{"compound": "Si4Te5Se3", "space_group": "I-4c2", "system": "Se vacancy, in the growth that favours it most", "method": "ML-r2SCAN with HSE06 band edges", "remark": "further charges may be stable", "formation energy with Fermi level in mid gap [eV]": 1.3}
{"compound": "double perovskite La2MgGeO6", "system": "H in an interstitial position, growth conditions most conducive to defect formation", "method": "ML-r2SCAN with HSE06 band edges", "remark": "further charges may be stable", "formation energy with Fermi level in mid gap [eV]": 1.8}
{"compound": "Sr7B6H24", "space_group": "Pnma", "system": "Na on Sr's site, in the growth that favours it most", "method": "ML-r2SCAN with HSE06 band edges", "remark": "further charges may be stable", "formation energy with Fermi level in mid gap [eV]": 0.4}
{"compound": "TmUO4F", "space_group": "C2/m", "system": "Pb on Tm's site, in the growth that favours it most", "method": "ML-r2SCAN with HSE06 band edges", "remark": "further charges may be stable", "formation energy with Fermi level in mid gap [eV]": 1.1}
{"compound": "titanium disulfide", "space_group": "R-3m, rhombohedral", "system": "Nb substitutional on Ti, growth conditions most conducive to defect formation", "method": "ML-r2SCAN+rVV10 with HSE06 band edges", "remark": "further charges may be stable", "formation energy with Fermi level in mid gap [eV]": 0.4}
{"compound": "AgBaHoTe3", "space_group": "Cm", "system": "interstitial H", "method": "an ML model of the study of a defect (r2SCAN+rVV10, against HSE06's band edges)", "remark": "further charges may be stable", "defect's formation energy in mid-gap, under the growth that favours it [eV]": 1.8}
{"compound": "ordered In0.25Ga0.75P", "space_group": "P-43m, cubic", "system": "Mg substitutional on Ga", "method": "an ML model of the study of a defect (r2SCAN, against HSE06's band edges)", "remark": "further charges may be stable", "defect's formation energy in mid-gap, under the growth that favours it [eV]": 0.2}
{"compound": "ordered Hg0.5Cd0.5Se0.5S0.5", "space_group": "R3m, rhombohedral", "system": "La substitutional on Hg, growth conditions most conducive to defect formation", "method": "ML-r2SCAN+rVV10 with HSE06 band edges", "remark": "further charges may be stable", "formation energy with Fermi level in mid gap [eV]": 1.2}
{"compound": "ordered In0.75Ga0.25P", "space_group": "P-43m, cubic", "system": "antisite Ga on the In sublattice, growth conditions most conducive to defect formation", "method": "ML-r2SCAN with HSE06 band edges", "remark": "further charges may be stable", "formation energy with Fermi level in mid gap [eV]": 0.0}
{"compound": "Er1 O6 Pr3", "space_group": "Ia-3, cubic", "system": "H in an interstitial position", "method": "an ML model of the study of a defect (r2SCAN, against HSE06's band edges)", "remark": "further charges may be stable", "defect's formation energy in mid-gap, under the growth that favours it [eV]": 0.6}
{"compound": "Sc2PdPtSb2", "space_group": "Pm", "system": "N on Sc's site, in the growth that favours it most", "method": "ML-r2SCAN+rVV10 with HSE06 band edges", "remark": "further charges may be stable", "formation energy with Fermi level in mid gap [eV]": 4.1}
{"compound": "As27 B26 Ga1", "space_group": "F-43m, cubic", "system": "Zr substitutional on B, growth conditions most conducive to defect formation", "method": "ML-r2SCAN+rVV10 with HSE06 band edges", "remark": "further charges may be stable", "formation energy with Fermi level in mid gap [eV]": 4.0}
{"compound": "K2 Se6 U1 Y2", "space_group": "C2/m, monoclinic", "system": "Se interstitial, growth conditions most conducive to defect formation", "method": "ML-r2SCAN+rVV10 with HSE06 band edges", "remark": "further charges may be stable", "formation energy with Fermi level in mid gap [eV]": 1.2}
{"compound": "LiCa2C3H", "space_group": "P4/mbm", "system": "B on C's site, in the growth that favours it most", "method": "ML-r2SCAN with HSE06 band edges", "remark": "further charges may be stable", "formation energy with Fermi level in mid gap [eV]": 0.3}
{"compound": "Mn3 Na3 O9 Ta1", "space_group": "P63/mmc, hexagonal", "system": "N substitutional on O, growth conditions most conducive to defect formation", "method": "ML-r2SCAN with HSE06 band edges", "remark": "further charges may be stable", "formation energy with Fermi level in mid gap [eV]": 2.6}
{"compound": "Li6 Ta1 Te8 V1", "space_group": "P-42m, tetragonal", "system": "antisite Ta on the vanadium sublattice, growth conditions most conducive to defect formation", "method": "ML-r2SCAN+rVV10 with HSE06 band edges", "remark": "further charges may be stable", "formation energy with Fermi level in mid gap [eV]": 0.1}